Predictions of a model fitted to DFT for possibly hypothetical materials (not first-principles results):

[ML-HSE06] Tl2Ga4O9 (P3c1): estimated band-gap energy = 2.1 eV
[ML-HSE06] RbGaUBr6 (P-31c): estimated band-gap energy = 2.6 eV
[ML-HSEsol] Hg6Zn2InSe9 (P1): estimated band-gap energy = 0.0 eV
[ML-HSE06] orthorhombic Y₃WO₇ (Cmcm, orthorhombic): estimated band-gap energy = 1.5 eV
[ML-G0W0 with spin-orbit coupling] monoclinic BiTaO₄ (bismuth orthotantalate) (C2/c, monoclinic): estimated band-gap energy = 4.1 eV
[ML-GW (G0W0 from HSE06)] Cd2GeSiAs4 (I-4): estimated band-gap energy = 1.1 eV
[ML-HSE06] orthorhombic Ba₅Zn₅In₂Ga₂O₁₆ (P2₁2₁2₁, orthorhombic): estimated band-gap energy = 3.5 eV
[ML-HSE06] rhombohedral Ag₃Sc₃AlS₈ (R-3m, rhombohedral): estimated band-gap energy = 0.0 eV
[ML-HSE06] cubic Li₆NBr₃ (Fm-3m, cubic): estimated band-gap energy = 3.5 eV
[ML-HSE06] orthorhombic LiAuSn₂Se₄ (Fmm2, orthorhombic): estimated band-gap energy = 0.1 eV
[ML-HSE06] orthorhombic Sr₂La₂P₂SeS (Fdd2, orthorhombic): estimated band-gap energy = 1.3 eV
[ML-HSE06] orthorhombic Sc₂NbTe₆ (Pnnm, orthorhombic): estimated band-gap energy = 0.0 eV
[ML-HSE06] monoclinic Pd₃S₄ (C2/m, monoclinic): estimated band-gap energy = 0.0 eV
[ML-HSE06] Sn17H24C9O7 (C2/m): estimated band-gap energy = 2.5 eV
[ML-HSE06] trigonal Ba₈ZnSe₉ (P3m1, trigonal): estimated band-gap energy = 2.5 eV
[ML-HSE06] monoclinic PbAlSiO₄F (P2₁/c, monoclinic): estimated band-gap energy = 5.1 eV
[ML-HSE06] Mg4ZnO5 (C2/m): estimated band-gap energy = 5.5 eV
[ML-HSE06] Pb2CrPd6 (P42/mnm): estimated band-gap energy = 0.0 eV
[ML-HSE06] C4H8Cl4O2Te (Cmcm): estimated band-gap energy = 3.6 eV
[ML-HSE06] monoclinic NbMnS₃ (P2₁/m, monoclinic): estimated band-gap energy = 0.0 eV
[ML-HSE06] trigonal AcLuOsSe₆ (P312, trigonal): estimated band-gap energy = 0.0 eV
[ML-HSE06] tetragonal CaEu₄O₅ (I4/m, tetragonal): estimated band-gap energy = 0.1 eV
[ML-HSE06] Cs6Tl4Cu5Ge10Br35 (P-1): estimated band-gap energy = 2.5 eV
[ML-HSE06] trigonal SrTaBiO₆ (P-31c, trigonal): estimated band-gap energy = 3.2 eV
[ML-GW (G0W0 from r²SCAN)] tetragonal Lu(SeO₃)F (I-42m, tetragonal): estimated band-gap energy = 7.1 eV
[ML-G0W0 with spin-orbit coupling] orthorhombic LiUO₃Br (Imma, orthorhombic): estimated band-gap energy = 3.9 eV
[ML-HSE06] orthorhombic Cs₅Sr₄V₄O₁₆ (Cmcm, orthorhombic): estimated band-gap energy = 1.0 eV
[ML-PBE0] orthorhombic Ca₃Ti₂O₇ (Cmc2₁, orthorhombic): estimated band-gap energy = 4.9 eV
[ML-HSE06] monoclinic C₈H₁₄CuN₄O₆ (Cm, monoclinic): estimated band-gap energy = 4.1 eV
[ML-HSE06] K2Ga3NpSe6 (C2/m): estimated band-gap energy = 1.2 eV
[ML-HSE06] monoclinic Ba₂₄Sr₁₁CrO₃₆ (Pm, monoclinic): estimated band-gap energy = 2.5 eV
[ML-HSE06] MgZn5Se6 (P63cm): estimated band-gap energy = 2.6 eV